According to ML-DFT (r2SCAN), amorphous Zr47Hf24Nb17Al12 oxide (remark: a learned potential made the glass) has a static k value of 20.9.